Estimates, from a fitted model

ML-estimated static dielectric constant
Mg<sub>0.96</sub>Fe<sub>0.04</sub>O 10.5
ZnAlSiO<sub>4</sub>(OH) 7.5
RhBr3 6.4
ScCrF<sub>6</sub> [R-3, no. 148] 6.1
NaInFe<sub>4</sub>O<sub>8</sub> 15.0
CaLa<sub>2</sub>IrO<sub>6</sub> [P2<sub>1</sub>/c, no. 14] 19.4
CdAs<sub>2</sub>H<sub>6</sub>O<sub>7</sub> 6.6
Ti<sub>0.25</sub>Zr<sub>0.25</sub>Hf<sub>0.25</sub>Si<sub>0.15</sub>Sn<sub>0.1</sub>O<sub>2</sub> 22.3